Estimates, from a fitted model

# ML-estimated shear modulus [GPa]; ML-estimated volume per atom [Å³]
intermetallic ZrTiFe: 34.7, 16.96
Ti4O (R-3): 65, 14.47
Al2Zn3Si3S12: 28.6, 20.6
lithium niobium nickel hydride LiNb2NiH13: 26.7, 7.35
niobium chromium selenide NbCrSe4: 27.7, 20.7
Mg0.08Zn0.74Al1.99Fe0.09Cu0.09O4: 99, 9.55
aluminum(II) oxide: 66, 12.22
Sr8Nb4HAuO20: 48.1, 14.43
intermetallic TmIn2: 30.7, 24.5
KSi2C2: 79, 14.30
GaCo3Mo2: 84, 12.90
ZrNb2: 24.1, 19.80
Mn2Fe2C10Cl2O11: 15.1, 16.96
intermetallic YNi2.82Fe0.18: 55, 14.66
GaBMo: 131, 11.91
intermetallic CrPtMn: 79, 14.28
intermetallic MnFeMo: 95, 12.89
AsSBr0.94Cl0.06: 9.1, 26.1
intermetallic Pd0.2Ni0.8 (Fm-3m, no. 225): 73, 11.77
intermetallic Tb0.98Sm0.02: 22.2, 32.1
Re2Ni2O9: 53, 11.66
LiAl(RuO3)2: 71, 9.86
Ba3Al2Ge3 (Pnma): 23.1, 30.0
CdO10Se3: 17.7, 14.50